Task: estimate the ML-DFT (r2SCAN) result for NiAl5P6 (P31m).
Answer: K$_0$ 91 GPa

Task: estimate the ML-DFT (r2SCAN) result for InZr$_2$Si$_2$Sb (Cmcm, orthorhombic).
Answer: K$_0$ 103 GPa

Q: What does ML-DFT (r2SCAN) give for Cu21SiGe7Pd3O40 (P2/m)?
A: The K$_0$ is 119 GPa.

Q: What does ML-DFT (r2SCAN) give for Ni$_3$CrP$_4$ (Pm, monoclinic)?
A: The K$_0$ is 153 GPa.

Task: estimate the ML-DFT (r2SCAN) result for Fe$_{15}$Mn$_4$Ba$_7$Ge$_{12}$ (I4mm, tetragonal).
Answer: K$_0$ 49.8 GPa

Q: What does ML-DFT (r2SCAN) give for CuLa$_{12}$Ge$_9$S$_4$ (Cmmm, orthorhombic)?
A: The K$_0$ is 70 GPa.

Q: What does ML-DFT (PBEsol) give for lanthanum diarsenide (P31m, trigonal)?
A: The K$_0$ is 66 GPa.

Task: estimate the ML-r²SCAN+rVV10 result for In$_2$AgNaS$_4$ (I$\bar{4}$, tetragonal).
Answer: K$_0$ 46.8 GPa

Q: What does ML-DFT (r2SCAN) give for SnIrPtNi (F$\bar{4}$3m, cubic)?
A: The K$_0$ is 221 GPa.

Q: What does ML-DFT (r2SCAN) give for ScTi3Co4Sb4 (P321)?
A: The K$_0$ is 134 GPa.

Q: What does ML-DFT (r2SCAN) give for Co$_2$Re$_5$B$_2$W$_3$ (R3m, rhombohedral)?
A: The K$_0$ is 343 GPa.

Q: What does ML-DFT (r2SCAN) give for Sr3Al15Co2Sn3Pt11 (P4/mmm)?
A: The K$_0$ is 105 GPa.